Estimates, from a fitted model

# ML-estimated band gap [electron volts]; ML-estimated bulk modulus K [gigapascals]
Tl₂In₃CuO₆ | 1.99 100
Y₀.₁₅Lu₁.₈₅NiMnO₆ | 1.63 194
Ba₃Br₂O₂ | 4.51 40.3
CsAsTeS (space group R-3m) | 1.32 15.0
C₁₆H₈I₂S₂O₂ | 2.13 10.8
SnBiB₃S₂O₁₂ | 3.77 43.1
Al0.95In0.05VFe2 | 0.06 205
Tl₂Cd₀.₆Hg₂.₄Se₄ (space group C2/c) | 1.48 26.4
RbCe₂CuSe₄ | 1.55 38.2
GaK3Se3 (space group P21/c) | 2.80 19.3
InSe0.9S0.1 | 1.33 33.1
KHgDyS₃ | 3.00 37.6
Sc₀.₄Er₀.₆H₃ | 2.23 85
SiS₀.₄O₁.₆ | 6.67 34.2
KSc(SO₃)₂ | 5.55 32.2
K₄FeW₃O₁₂ | 2.06 74